Output of a DFT surrogate for possibly hypothetical materials (not calculations):

When a film of Cu2SnTe3 (010) on Au2O3 (010) is calculated with ML-r2SCAN+rVV10, the interface dipole is -1.7 eV.
We ran ML-r²SCAN on Rh7Pr2Si3 [P6/mmm, #191] and found that its daylight through a 10 nm film is 22 %.
When Al3InCu4La2 [P-4m2, #115] is calculated with ML-r²SCAN, the resistivity times mean free path is 12 ×10⁻¹⁶ Ω m².
We ran ML-r²SCAN on Ga11Sc3 [Immm, #71] and found that its lowest plasma frequency is 3.8 eV.
When CuCs4TeO6 [P-1, #2] is calculated with ML-HSE, the predicted least direct gap is 3.5 eV.
When the (10-1) surface of Li2Te2O5 [P21] is calculated with ML-r²SCAN, the predicted gap at face is 3.6 eV.
When Pd5FeS8 [P2/m, #10] is calculated with ML-r²SCAN, the mean phonon frequency is 227 cm-1.
We ran ML-r²SCAN on SnPd6Mn5 [P2/m, #10] and found that its density is 9 g/cm³.
We ran ML-r²SCAN on Be6Mg2Tb2Te5Se6 [Pmn2_1, #31] (remark: 4f levels left out) and found that its r2SCAN gap without the coupling is 1.9 eV.
When Fe10Pt6C [P4/mmm] is calculated with ML-r²SCAN, the absorption of a small sphere in water (400 to 700 nm) is 13 μm²/μm³.
When SiOSe [P2_1/c, #14] (temperature: 300 K) is calculated with ML-r2SCAN+rVV10, the tunnelling percent of conductivity is 10.
We ran ML-r2SCAN+rVV10 on Sr2NiSbH20C18N3 [C2, #5] (temperature: 300 K) and found that its heat capacity weighted anharmonic linewidth percent of frequency is 6.0.
We ran ML-r²SCAN on CuBa2S3 [Cmcm, #63] and found that its absorption of a small sphere in water (700 to 1350 nm) is 15 μm²/μm³.
We ran ML-r²SCAN on PdSnF4 [I4/mcm, #140] and found that its vibrational free energy (50 K) is 42 meV/atom.
We ran ML-r²SCAN on Rh8Ag4BiGa3 [P-43m] and found that its cohesive energy is 4.2 eV/atom.
We ran ML-HSE06 with spin–orbit coupling on the In0.1875Al0.8125As0.0625P0.9375/GaAs0.5P0.5 heterojunction, (001) orientation, at the in-plane lattice constant of In0.1875Al0.8125As0.0625P0.9375 and found that its predicted second layer's gap is 2.0 eV.